# Approximate values from a learned model (not calculations)

formula, functional, energy per unit interface area [J/m^2]
NbB/CdSe(000-1) Schottky contact, ML-r2SCAN, 1.19
Gd/ZnS(001) Schottky contact, ML-r2SCAN, -4.03
MoP/ZnTe(001) Schottky contact, ML-r2SCAN, 1.44
Zr3Au on InAlAs2(001), ML-r2SCAN, -0.36